# Machine-learning estimates for materials that may not exist (not calculations)

With ML-r2SCAN meta-GGA, we obtain for ordered Al0.5In0.5CdPSe (P-1) a lattice contribution to the thermal conductivity at 300 K (directional average, single isotope per element, r2SCAN + BTE) of 5.2 W/mK.
Calculations on arsenic-selenium glass (42 at.% As and 58 at.% Se) with ML-HSE06 hybrid DFT (remark: a learned potential made the glass) yield an estimated electronic band gap ignoring tail states of 2.18 eV.